Estimates from a network trained on simulations for real and hypothetical materials.

We ran ML-r2SCAN meta-GGA on tetragonal AsHf<sub>2</sub>OsSc<sub>5</sub>Zr<sub>2</sub> (space group P-4, no. 81) and found that its incompressibility is 92 GPa.